At the ML-r2SCAN+rVV10 level, Hf(0001) on top of δ-MoN-structured MoN(10−11) (remark: this method failed a lab check) shows a work of separation of 4.95 J/m².

At the ML-r2SCAN+rVV10 level, Pd(001) on Ti-ended CaTiO3(010) (orthorhombic perovskite structure) (remark: this method failed a lab check) shows a work of separation of 1.44 J/m².

At the ML-r2SCAN+rVV10 level, Sn(100) on PtCoO2(01−12) (delafossite structure) (remark: this method failed a lab check) shows a work of separation of 1.55 J/m².

According to ML-r2SCAN+rVV10, TiN(001) on top of rock salt-structured NbC(001) (remark: this method failed a lab check) has a work of separation of 1.32 J/m².

At the ML-r2SCAN+rVV10 level, Ir(001) on top of MnP-structured NiGe(111) (remark: this method failed a lab check) shows a work of separation of 4.12 J/m².

At the ML-r2SCAN+rVV10 level, Pt(001) on top of Ta-terminated TaN(0001) (tungsten carbide type) (remark: this method failed a lab check) shows a work of separation of 6.49 J/m².

According to ML-r2SCAN+rVV10, Bi(0001) on top of δ-MoN-structured MoN(10−11) (remark: this method failed a lab check) has a work of separation of 1.29 J/m².

According to ML-r2SCAN+rVV10, Pt3Sn(111) on Sr2TiO4(001) (K2NiF4 structure) (remark: this method failed a lab check) has a work of separation of 1.12 J/m².

According to ML-r2SCAN+rVV10, Sn(100) on top of aluminium diboride-structured YB2(10−11) (remark: this method failed a lab check) has a work of separation of 1.85 J/m².

At the ML-r2SCAN+rVV10 level, Ir(111) on top of C(001) (diamond type) (remark: this method failed a lab check) shows a work of separation of 4.05 J/m².

According to ML-r2SCAN+rVV10, Pb(001) on top of paratellurite-structured TeO2(101) (remark: this method failed a lab check) has a work of separation of 0.35 J/m².

According to ML-r2SCAN+rVV10, Sr(001) on top of Sr-terminated orthorhombic perovskite-structured SrHfO3(010) (remark: this method failed a lab check) has a work of separation of 0.88 J/m².